Please note that all values here are machine-learned estimates of the indicated method's results, not actual calculations or measurements. Some random noise has been added.

Here the E_bind (positive if bound) for neutral pair from neutral constituents for interstitial Ru next to interstitial Zn in zinc-blende InP (F-43m) is given by ML-predicted HSE06 as 1.32 eV.
Q: What is the ML-predicted HSE06 Eb for neutral pair from neutral constituents (> 0 is attractive) for the Nb-Cu pair (Nb_{Ti}–Cu_{i}) in rutile (titania)? A: 0.0 eV.
In the ML-predicted HSE06 description of a defect pair of a Cu interstitial and C replacing As in AlAs (aluminium arsenide), the binding energy (positive if they attract) (between neutral defects) is 1.5 eV.
Question: For P on N's site next to interstitial Ru in wurtzite GaN (P63mc), what is the pair binding energy (neutral pair from neutral constituents, isolated defects minus complex) in ML-predicted HSE06? Answer: 1.1 eV.
The ML-predicted HSE06 result for the binding energy E_b (neutral defects, positive means attraction) of Mn substituting for Si adjacent to Pd at an interstitial site (Mn_Si–Pd_i) in zircon (ZrSiO4) is about 4.7 eV.
